Estimates, from a fitted model

Columns: ML-estimated highest zone-center phonon frequency [cm-1]; ML-estimated atomic volume [Å³]; ML-estimated Debye temperature [kelvins]; ML-estimated polycrystalline bulk modulus [GPa]; ML-estimated shear modulus G [gigapascals]
Fe3 Si2 Te6, 471 24.9 184 33 16.4
Ti2Bi2S2O5, 664 15.18 308 100 47.8
C6 Y1, 1680 10.10 546 140 102
Cs2RbEuI6 (Fm-3m), 141 51.0 93.5 11 4.97
Hf6 I1 O1, 398 20.1 214 130 55
Cl22 Co1 K8 Pd3, 340 25.8 183 16 7.8
Sr3TbB3O9, 1334 13.00 425 80 42.4
Co0.82Cu0.18Fe2O4, 667 10.50 507 180 59
SrNa4P2 (R-3m), 243 24.8 348 33 21.3
Ba0.99Sr0.01VO2.9, 572 12.37 489 160 80
Fe1 Nd1 O5 Pb2 Sb1, 584 16.30 260 80 38.0
Co4 Ga3 S12 Y1, 391 18.14 362 76 37.9
Cu1 Se6 Si3, 498 23.7 212 30 15.9
LaGa3(BO3)4, 1346 9.90 544 160 60
C1 Ni2 O4, 1435 9.39 576 140 69
Cl2 Nd2 O7 Ta2, 797 14.72 355 110 55